Within an ML model of a dielectric-dependent hybrid+SOC, the Ba$_{0.5}$Ca$_{0.5}$SnO$_{3}$/LaScO$_{3}$ heterojunction (substrate: BiScO$_{3}$(001)) (remark: this method failed a lab check) is found to have a conduction band offset ΔE$_{c}$ (positive if lower in Ba$_{0.5}$Ca$_{0.5}$SnO$_{3}$) of 2.88 eV.
ScF$_{3}$ (scandium trifluoride) (space group P-3c1) was studied in ML-r2SCAN, where its effective mass of a hole (m*$_{h}$) equals 6.8 m₀.
Within ML-r²SCAN+rVV10, amorphous 40TiO$_{2}$–35ZrO$_{2}$–25SiO$_{2}$ (mol%) (remark: a learned potential made the glass) is found to have a ΔE$_{form}$ of -3.32 eV per atom.
Within ML-r2SCAN, AlCuOS (space group R-3m) is found to have a ΔE$_{f}$ of -1.56 eV per atom.